Predictions of a model fitted to DFT for materials that may not exist (not simulated directly):

Crystal & Symmetry & Theory & Absorption of a small sphere in water (400 to 700 nm) [μm²/μm³] \\
\hline
BaPd$_{4}$Zn & C2/m & ML-DFT (r2SCAN) & 17.5 \\
PCu$_{8}$ & I4/mmm & ML-DFT (r2SCAN) & 20.9 \\
Zn3GaIrPd & Pnma & ML-DFT (r2SCAN) & 18.8 \\
Y4AsTe2S & P2/m & ML-r2SCAN+rVV10 & 19.5 \\
Ca$_{4}$Rh$_{7}$As$_{6}$ & Im$\bar{3}$m & ML-DFT (r2SCAN) & 18.0 \\
ScCrFe$_{2}$C & C2 & ML-DFT (r2SCAN) & 14.2 \\
CaCu$_{3}$Ge$_{2}$ & C2/m & ML-DFT (r2SCAN) & 21.1 \\
CaLa$_{2}$Sb$_{3}$ & P$\bar{3}$m1 & ML-r2SCAN+rVV10 & 14.3 \\
BaRhBi & C2/m & ML-DFT (r2SCAN) & 19.5 \\
SrCu5Au7 & Imm2 & ML-DFT (r2SCAN) & 24.2 \\
ScCoNi2C & P4/mmm & ML-DFT (r2SCAN) & 14.0 \\
O$_{4}$Ga$_{3}$ & P6/mmm & ML-DFT (r2SCAN) & 6.99 \\
LaAg$_{3}$Sn & I4mm & ML-DFT (r2SCAN) & 24.3 \\
CoAuBi$_{2}$ & R$\bar{3}$m & ML-DFT (r2SCAN) & 11.2 \\
Ta$_{2}$W$_{2}$Ti & I4/mmm & ML-DFT (r2SCAN) & 12.7 \\
Sr$_{8}$ZnIn$_{2}$ & C2/m & ML-DFT (r2SCAN) & 32.8 \\
Au$_{3}$Zn$_{2}$Ga$_{9}$ & Immm & ML-DFT (r2SCAN) & 7.01 \\
ScO & P63/mmc & ML-DFT (r2SCAN) & 36.5 \\
Po$_{2}$In$_{5}$Bi$_{4}$ & P2/m & ML-r2SCAN+rVV10 & 10.5 \\
MgCu2Au8 & C2/m & ML-DFT (r2SCAN) & 28.7 \\
Mg$_{3}$Fe$_{4}$Pd$_{6}$ZnAl$_{6}$ & P4/mmm & ML-DFT (r2SCAN) & 20.1 \\
Sr2Au7Al3 & R-3 & ML-DFT (r2SCAN) & 24.1 \\
Zn$_{4}$GaIn$_{7}$ & P$\bar{3}$m1 & ML-DFT (r2SCAN) & 4.36 \\
La2Au3Si & Fmmm & ML-DFT (r2SCAN) & 24.8 \\
LaAgIrGe$_{2}$ & P4mm & ML-DFT (r2SCAN) & 20.6 \\
Ce$_{2}$TeSe$_{3}$ & Pm & ML-r2SCAN+rVV10 & 12.6 \\
Ti2Be6Co6Ag & P3m1 & ML-DFT (r2SCAN) & 12.2 \\
Zr$_{2}$Ru$_{3}$Al & P4/mmm & ML-DFT (r2SCAN) & 8.90 \\
Hf$_{4}$AuW$_{2}$Bi & P$\bar{6}$m2 & ML-DFT (r2SCAN) & 12.4 \\
NiCuAs & P4/nmm & ML-DFT (r2SCAN) & 19.2 \\
RhPtIn$_{4}$ & P4/mmm & ML-DFT (r2SCAN) & 24.8 \\
Y$_{2}$NiPt$_{3}$Ge$_{4}$ & P$\bar{4}$m2 & ML-DFT (r2SCAN) & 20.7 \\